ML estimates for real and hypothetical materials

ML-r²SCAN run on actinium aluminum tungsten nitride Ac2AlWN5 (#11) finished: formation energy = -1.31 eV/atom
ML-r2SCAN+rVV10 run on C2H4CuN8O2 (#2) finished: formation energy = -0.04 eV/atom